Within ML-r²SCAN, Ba₂SrSi₆O₁₂N₂ (No. 147) is found to have a vibrational free energy (200 K) of 80 meV/atom.
Be₂SiO₄ (No. 62) was studied in ML-r²SCAN, where its vibrational free energy (200 K) equals 108 meV/atom.